Learned estimates of DFT results for real and hypothetical materials (not simulated directly).

At the ML model of a learned potential level, amorphous Al66Si34 oxynitride with 8% N shows a ρ of 2.72 g cm⁻³.
According to an ML model of a learned potential, amorphous silicon scandium tantalum titanium oxide (Si₀.₆₃Sc₀.₂₃Ta₀.₀₉Ti₀.₀₅O₁.₉₃) has a ρ of 2.99 g cm⁻³.
At the ML model of a learned potential level, amorphous yttrium aluminum titanium silicon oxide (Y₀.₄Al₀.₃₃Ti₀.₁₆Si₀.₁₁O₁.₆₃₅) shows a ρ of 4.07 g cm⁻³.
At the ML model of a learned potential level, amorphous Sb43Mg29Al28 oxide shows a ρ of 3.96 g cm⁻³.
At the ML model of a learned potential level, amorphous Si48Al43Sr9 oxide shows a ρ of 2.65 g cm⁻³.
At the ML model of a learned potential level, a-S-Sb-Si (23 at.% Sb and 10 at.% Si, balance S) shows a ρ of 3.07 g cm⁻³.
According to an ML model of a learned potential, a-S-Se-Ge-Ga (19 at.% Se, 17 at.% Ge and 8 at.% Ga, balance S) has a ρ of 2.90 g cm⁻³.
At the ML model of a learned potential level, amorphous Si58Y36La6 oxide shows a ρ of 3.64 g cm⁻³.
According to an ML model of a learned potential, amorphous Al54Be46 oxynitride with 10% N has a ρ of 2.93 g cm⁻³.
According to an ML model of a learned potential, a-S-Sb-Si-Te (21 at.% Sb, 15 at.% Si and 7 at.% Te, balance S) has a ρ of 3.16 g cm⁻³.
At the ML model of a learned potential level, a-Se-Ge-Ga-Sb (11 at.% Ge, 5 at.% Ga and 4 at.% Sb, balance Se) shows a ρ of 4.24 g cm⁻³.
According to an ML model of a learned potential, a-Mg₃₅Al₁₅.₇O₃₀.₅N₁₈.₇ has a ρ of 2.92 g cm⁻³.
At the ML model of a learned potential level, amorphous silicon aluminum tantalum oxide (Si₀.₅₁Al₀.₄Ta₀.₀₉O₁.₈₄₅) shows a ρ of 2.89 g cm⁻³.
According to an ML model of a learned potential, a-Se-As-Ge-Si (22 at.% As, 21 at.% Ge and 8 at.% Si, balance Se) has a ρ of 4.13 g cm⁻³.
At the ML model of a learned potential level, amorphous Y39Sr33Sb28 oxynitride with 29% N shows a ρ of 4.69 g cm⁻³.
According to an ML model of a learned potential, a-Se-Sb-Te-Ge (34 at.% Sb, 16 at.% Te and 15 at.% Ge, balance Se) has a ρ of 5.32 g cm⁻³.